Within ML-r2SCAN+rVV10, Fm-3m HfN(100) on P-6m2 WC(10-10) (remark: this method failed a lab check) is found to have a work of separation (WoS) of 3.90 J m-2.
Within ML-r2SCAN+rVV10, P6/mmm HfB2(0001) on I41/a SrZnF4(001) (remark: this method failed a lab check) is found to have a work of separation (WoS) of 2.33 J m-2.
Within ML-r2SCAN+rVV10, a ZrNi<sub>3</sub>(10-10)/Ta<sub>2</sub>O<sub>5</sub>(001) stack (remark: this method failed a lab check) is found to have a work of separation (WoS) of 1.95 J m-2.
a Na(100)/Co<sub>2</sub>MnAl(110) stack, fit 3 was studied in ML-r2SCAN+rVV10 (remark: this method failed a lab check), where its work of separation (WoS) equals 1.27 J m-2.
Within ML-r2SCAN+rVV10, an Al(111)/AgCd<sub>2</sub>GaS<sub>4</sub>(100) stack (remark: this method failed a lab check) is found to have a work of separation (WoS) of 0.82 J m-2.
an InGaP<sub>2</sub>(100) [zincblende (110)]/tetragonal HfO<sub>2</sub>(001) stack was studied in ML-r2SCAN+rVV10 (remark: this method failed a lab check), where its work of separation (WoS) equals 0.68 J m-2.
a SrS(100)/YP(100) stack was studied in ML-r2SCAN+rVV10 (remark: this method failed a lab check), where its work of separation (WoS) equals 0.73 J m-2.
Pm-3m TmIn3(111) on Pmn21 WTe2(001) was studied in ML-r2SCAN+rVV10 (remark: this method failed a lab check), where its work of separation (WoS) equals 0.59 J m-2.
Within ML-r2SCAN+rVV10, a ZrSi<sub>2</sub>(021)/BaPdS<sub>2</sub>(110) stack, fit 2 (remark: this method failed a lab check) is found to have a work of separation (WoS) of 0.95 J m-2.
Within ML-r2SCAN+rVV10, a Ca<sub>3</sub>SnO(100)/PrAlO<sub>3</sub>(10-14) stack (remark: this method failed a lab check) is found to have a work of separation (WoS) of 1.18 J m-2.
Within ML-r2SCAN+rVV10, I4/mcm Pt3Ge(112) on P-62m Pd2Ge(10-10), fit 2 (remark: this method failed a lab check) is found to have a work of separation (WoS) of 3.19 J m-2.
Within ML-r2SCAN+rVV10, a Ti<sub>3</sub>B<sub>4</sub>(001)/ZnSe(110) stack (remark: this method failed a lab check) is found to have a work of separation (WoS) of 1.83 J m-2.
Within ML-r2SCAN+rVV10, a La<sub>2</sub>O<sub>2</sub>S(01-11)/Te(10-10) stack (remark: this method failed a lab check) is found to have a work of separation (WoS) of 0.35 J m-2.
a Sr<sub>3</sub>GaN<sub>3</sub>(0001)/GeAsSe(001) stack was studied in ML-r2SCAN+rVV10 (remark: this method failed a lab check), where its work of separation (WoS) equals 0.48 J m-2.
Fm-3m NbN(100) on P-43m Cu3VSe4(100) was studied in ML-r2SCAN+rVV10 (remark: this method failed a lab check), where its work of separation (WoS) equals 1.09 J m-2.
Within ML-r2SCAN+rVV10, an AlN(10-10)/PrN(100) stack (remark: this method failed a lab check) is found to have a work of separation (WoS) of 1.73 J m-2.
Within ML-r2SCAN+rVV10, a LaGaO<sub>3</sub>(001)/orthorhombic BaTiO<sub>3</sub>(010) stack, fit 2 (remark: this method failed a lab check) is found to have a work of separation (WoS) of 2.96 J m-2.
Fm-3m ErAs(100) on P63/mmc BN(0001), fit 2 was studied in ML-r2SCAN+rVV10 (remark: this method failed a lab check), where its work of separation (WoS) equals 0.37 J m-2.
a MgTi<sub>2</sub>O<sub>5</sub>(110)/AlInAs<sub>2</sub>(001) [zincblende (100)] stack was studied in ML-r2SCAN+rVV10 (remark: this method failed a lab check), where its work of separation (WoS) equals 0.62 J m-2.
Within ML-r2SCAN+rVV10, a LaTaO<sub>4</sub>(100)/Cu<sub>3</sub>TaS<sub>4</sub>(110) stack (remark: this method failed a lab check) is found to have a work of separation (WoS) of 0.88 J m-2.
a CuGaTe<sub>2</sub>(110)/CsF(100) stack, fit 2 was studied in ML-r2SCAN+rVV10 (remark: this method failed a lab check), where its work of separation (WoS) equals 0.17 J m-2.
a WSi<sub>2</sub>(110)/ZrN(100) stack was studied in ML-r2SCAN+rVV10 (remark: this method failed a lab check), where its work of separation (WoS) equals 2.50 J m-2.
an Ir(100)/Sc<sub>5</sub>Ge<sub>3</sub>(10-10) stack was studied in ML-r2SCAN+rVV10 (remark: this method failed a lab check), where its work of separation (WoS) equals 5.35 J m-2.
a LaMg<sub>2</sub>(100)/BiF<sub>3</sub>(100) stack was studied in ML-r2SCAN+rVV10 (remark: this method failed a lab check), where its work of separation (WoS) equals 3.17 J m-2.
a Sr<sub>2</sub>Si(010)/BaSnO<sub>3</sub>(100) stack was studied in ML-r2SCAN+rVV10 (remark: this method failed a lab check), where its work of separation (WoS) equals 2.59 J m-2.
Within ML-r2SCAN+rVV10, an Ar(100)/tetragonal BaTiO<sub>3</sub>(100) stack (remark: this method failed a lab check) is found to have a work of separation (WoS) of 0.21 J m-2.
F-43m ZnTe(110) on P42/mnm MgH2(110), fit 2 was studied in ML-r2SCAN+rVV10 (remark: this method failed a lab check), where its work of separation (WoS) equals 0.47 J m-2.
a Pt(111)/Re(10-11) stack was studied in ML-r2SCAN+rVV10 (remark: this method failed a lab check), where its work of separation (WoS) equals 5.90 J m-2.
an In(110)/MoO<sub>3</sub>(100) stack was studied in ML-r2SCAN+rVV10 (remark: this method failed a lab check), where its work of separation (WoS) equals 0.83 J m-2.
a LaRh(010)/CsPbCl<sub>3</sub>(100) stack was studied in ML-r2SCAN+rVV10 (remark: this method failed a lab check), where its work of separation (WoS) equals 1.09 J m-2.
a TaO<sub>2</sub>(100)/Ca<sub>2</sub>Ga<sub>2</sub>O<sub>5</sub>(010) stack was studied in ML-r2SCAN+rVV10 (remark: this method failed a lab check), where its work of separation (WoS) equals 2.16 J m-2.
Within ML-r2SCAN+rVV10, R-3m KTbS2(10-14) on P6/mmm YGa2(0001) (remark: this method failed a lab check) is found to have a work of separation (WoS) of 1.31 J m-2.